Properties predicted by machine learning for materials that may not exist.

| Compound | Symmetry | Method | Remark | Result |
|---|---|---|---|---|
| orthorhombic VMg2 intermetallic | Cmmm, orthorhombic | ML-r²SCAN+rVV10 | - | formation energy 0.1 eV per atom |
| Ca2FeO3Br (2L) | - | ML-r²SCAN+rVV10 | this method failed a lab check | work of separation 0.31 J/m² |
| cubic Rb29CeSn7S30 (rubidium cerium tin sulfide) | P-43n, cubic | ML-r²SCAN+rVV10 | - | predicted band gap 1.4 eV |
| amorphous Sn0.35In0.34Si0.25Zn0.06O1.77 | - | ML-r²SCAN+rVV10 | a learned potential made the glass | Young's modulus 101 GPa |